Machine-learning estimates, not calculations

Q: What does ML-predicted HSE06 give for Te substituting for O next to a Zn atom occupying a Si site in α-quartz SiO2 (remark: shallow levels aren't counted)?
A: The +3/+2 transition level relative to the CBM (downward) is 7.22 eV.